Rough figures, taken from calculations and perturbed at random.

Within the approximate DFT-HSE06 approximation, the pair binding energy (positive means attraction) for neutral defects for the (Zn<sub>Al</sub>–V<sub>Al</sub>) defect complex in corundum (Al<sub>2</sub>O<sub>3</sub>) (remark: Zn_Al–v_Al(0) can rearrange into a lower defect; Zn_Al–v_Al can rearrange into a lower defect; v_Al can rearrange into a lower defect) takes the value 0.82 eV.
What does approximate DFT-HSE06 give for the pair binding energy (positive means attraction) for neutral defects of the (B<sub>Si</sub>–B<sub>Si</sub>) defect complex in diamond cubic Si? -1.1 eV.
Based on approximate DFT-HSE06, the pair binding energy (positive means attraction) for neutral defects for the (Zn<sub>Ga</sub>–Li<sub>i</sub>) defect complex in wurtzite GaN is estimated at 3.5 eV.
Next is the (Sr<sub>Hf</sub>–F<sub>i</sub>) defect complex in monoclinic HfO<sub>2</sub> (remark: Sr_Hf–F_i(0) can rearrange into a lower defect; the host may rearrange around Sr_Hf–F_i(0); Sr_Hf–F_i can rearrange into a lower defect; the host may rearrange around Sr_Hf(0); the host may rearrange around F_i(0); F_i can rearrange into a lower defect), where approximate DFT-HSE06 puts the pair binding energy (positive means attraction) for neutral defects at 1.5 eV.
In the case of the (C<sub>i</sub>–H<sub>i</sub>) defect complex in C (Fd-3m), the pair binding energy (positive means attraction) for neutral defects from approximate DFT-HSE06 is about 4.10 eV.
Next is C on N's site next to Mg on Al's site in wurtzite AlN (P63mc), where approximate DFT-HSE06 puts the pair binding energy (positive means attraction) for neutral defects at 0.7 eV.
Entry for the (P<sub>Si</sub>–P<sub>Si</sub>) defect complex in HfSiO<sub>4</sub> (I4<sub>1</sub>/amd): approximate DFT-HSE06 pair binding energy (positive means attraction) for neutral defects = 1.6 eV.
[approximate DFT-HSE06] The pair binding energy (positive means attraction) for neutral defects for Cu on Ga's site next to Ga on As's site in zinc-blende GaAs (F-43m) (remark: Cu_Ga–Ga_As can rearrange into a lower defect) is about 1.4 eV.
